Learned estimates of DFT results for possibly hypothetical materials

ML-r2SCAN shifted to the HSE06 gap with spin–orbit coupling gives YAsGe<sub>2</sub>O<sub>8</sub> (I-4m2) a RI at 589 nm (polarization ⊥ c) of 1.87.